{"formula": "CaFe2AsP", "sg": "P4/nmm, No. 129", "xc": "ML-r2SCAN", "ρ × λ (worst axis) [×10⁻¹⁶ Ω m²]": 204}
{"formula": "Ba3Si2Pd4", "sg": "P2/m", "xc": "ML-r2SCAN", "ρ × λ (worst axis) [×10⁻¹⁶ Ω m²]": 119}
{"formula": "Sr2Ce3Hf3Sb6Rh16", "sg": "P1, No. 1", "xc": "ML-r2SCAN", "ρ × λ (worst axis) [×10⁻¹⁶ Ω m²]": 65}
{"formula": "Li2La3Mg3Cu2Ag2", "sg": "C2/m, No. 12", "xc": "ML-r2SCAN", "ρ × λ (worst axis) [×10⁻¹⁶ Ω m²]": 26.7}
{"formula": "Ag2GeTe2Se", "sg": "Cmc21, No. 36", "xc": "ML-r2SCAN+rVV10", "ρ × λ (worst axis) [×10⁻¹⁶ Ω m²]": 821}
{"formula": "Ca2Pt3ZnSi4", "sg": "P-4m2, No. 115", "xc": "ML-r2SCAN", "ρ × λ (worst axis) [×10⁻¹⁶ Ω m²]": 24.2}
{"formula": "Ir5NiRh6", "sg": "Immm, No. 71", "xc": "ML-r2SCAN", "ρ × λ (worst axis) [×10⁻¹⁶ Ω m²]": 8.9}
{"formula": "Rh5Ga5Sn", "sg": "P-6m2, No. 187", "xc": "ML-r2SCAN", "ρ × λ (worst axis) [×10⁻¹⁶ Ω m²]": 23.9}
{"formula": "Co6RhRu", "sg": "P-6m2, No. 187", "xc": "ML-r2SCAN", "ρ × λ (worst axis) [×10⁻¹⁶ Ω m²]": 10.6}
{"formula": "SrMg9Ir2", "sg": "I41/amd", "xc": "ML-r2SCAN", "ρ × λ (worst axis) [×10⁻¹⁶ Ω m²]": 26.5}
{"formula": "NiGa2Zn6", "sg": "Immm, No. 71", "xc": "ML-r2SCAN", "ρ × λ (worst axis) [×10⁻¹⁶ Ω m²]": 12.9}
{"formula": "TaFe3Ni2Pt3", "sg": "P1, No. 1", "xc": "ML-r2SCAN", "ρ × λ (worst axis) [×10⁻¹⁶ Ω m²]": 21.2}